Properties predicted by machine learning for real and hypothetical materials:

ML-r²SCAN gives GeS3Ta2 (C2/m) an intraband plasma frequency of 2.48 eV.

ML-r²SCAN predicts that the (111) surface of S2Ti (I4/mmm) has a workfunction of 5.93 eV.

ML-r²SCAN gives amorphous N77Mo16Ta7 oxide (remark: a learned potential made the glass) an εs of 9.3.

ML-r2SCAN+rVV10 with HSE06 band edges gives monolayer WSSe (S side down) on Al(100) (remark: this method failed a lab check) an n-SBH of 0.51 eV.

ML-r²SCAN gives Ag9Au17Te (Imm2) a heat of formation of -0.03 eV atom⁻¹.

ML-HSE06 + SOC gives a GaAs/In0.375Al0.125Ga0.5As0.5625P0.4375 heterostructure (substrate: InP(001)) (remark: this method failed a lab check) a valence-band edge of the first layer above that of the second layer of 0.29 eV.

ML-r2SCAN+rVV10 gives Fm-3m Co2FeAl(110) on Pm-3m ZrRh3(110) (remark: this method failed a lab check) a work of separation W_sep of 4.55 J/m^2.

ML-HSE06+D3 gives a neutral O vacancy defect in Ag2BeO4Si (I-4) (O-rich) a defect formation energy of 4.21 eV.

ML-r2SCAN+rVV10 with HSE06 band edges predicts that ZrTe (10-11) [P-6m2] on InGaP2 (100) [P-4m2] [zincblende (110)] (remark: this method failed a lab check) has an n-SBH of 0.90 eV.

ML-r2SCAN+rVV10 predicts that C2H5Cd2Br5O8S2 (P-1) has a mh of 8.0 mₑ.

ML-r²SCAN predicts that CdGa16Y7 (P6/mmm) has an estimated band gap of 0.00 eV.

ML-r²SCAN gives sulfur in nickel at 700 K a grain boundary segregation free energy of -1.22 eV.

ML-r²SCAN predicts that an amorphous SiO2/HfO2 gate stack with 75% Sr–25% V oxide dipole layer (remark: a learned potential made the glass; this method failed a lab check; the HfO2 is largely crystalline) has a threshold voltage shift of -0.917 V.

ML-r2SCAN+rVV10 predicts that AsGaGeSe (P6_3mc) (remark: without LO-TO splitting) has a highest-frequency Γ mode without LO–TO splitting of 319 cm^-1.

ML-r²SCAN gives Ga3O7V (C2) (temperature: 300) a κL (avg., isotopically pure, 300 K, r2SCAN-BTE) of 3.7 W/(m K).

ML-r²SCAN gives Ba4CHf2O14Th2 (I4/m) a mh of 2.59 mₑ.

ML-r²SCAN gives Ga8LiTa3 (P6/mmm) a heat of formation of -0.17 eV atom⁻¹.

ML-r2SCAN with hybrid band edges gives a Sr0.8Hf0.2O1.2/4H-SiC stack (remark: a learned potential made the glass; this method failed a lab check) a conduction-band edge of the insulator above that of the semiconductor of -0.39 eV.

ML-r2SCAN with HSE06 band edges gives Ge-site Zn in diopside-type CaGe2MgO6 (remark: further charges may be stable) a charge-state transition level (0/1−) referenced to the VBM of 1.74 eV.

ML-r²SCAN predicts that Ag6Ga3LiSr2 (P-62m) has an intraband plasma frequency of 4.76 eV.

ML-r2SCAN with HSE06 band edges gives Au-site Ba in Al3As2AuSe2 (P-4m2) (in the growth that favours it most) (remark: further charges may be stable) a defect formation energy at mid-gap of 2.37 eV.

an ML model of a dielectric-dependent hybrid + SOC gives La0.5Bi0.5Al0.25Sc0.75O3/K0.5Na0.5NbO3 on CaHfO3(001) (remark: this method failed a lab check) a conduction-band edge of the second layer above that of the first layer of -1.50 eV.

ML-r2SCAN+rVV10 gives Sr2In2O5 (100) [Ima2] deposited on Li2CeP2 (0001) [P-3m1] (remark: this method failed a lab check) a work of separation W_sep of 1.99 J/m^2.

ML-GGA-PBEsol predicts that Ag2Mg3Ru (P-3m1) has an estimated band gap of 0.00 eV.

ML-r2SCAN+rVV10 with HSE06 band edges gives CoSn2 (100) [I4/mcm] on CsHgF3 (100) [Pm-3m] (remark: this method failed a lab check) an n-SBH of 0.15 eV.

ML-r2SCAN+rVV10 with HSE06 band edges gives I41/a CaMoO4(001) on Fd-3m Si(100), fit 2 a valence-band edge of the film above that of the substrate of -4.00 eV.

ML-GGA-PBEsol gives PdRhSi (F-43m) an electron-phonon resistivity at 300 K of 4.50 micro-ohm cm.

ML-r²SCAN gives CoFe4Pt2Rh2Zn (P-6m2) a heat of formation of -0.21 eV atom⁻¹.

ML-HSE06 + SOC gives a Si0.8125Ge0.1875/Si0.96875Ge0.03125 heterostructure (substrate: Si0.25Ge0.75(001)) (remark: this method failed a lab check) a conduction-band edge of the second layer above that of the first layer of -0.12 eV.

ML-HSE predicts that Si-site B in silicon dioxide (Cc) (remark: further charges may be stable) has a charge-state transition level (0/1−) referenced to the VBM of 1.92 eV.

ML-DD-RSH-CAM gives a P vacancy defect in AsIn2P (R3m) (remark: further charges may be stable) a charge-state transition level (1+/0) referenced to the VBM of 0.69 eV.

ML-r²SCAN gives boron in aluminum at 650 K a grain boundary segregation free energy of -0.80 eV.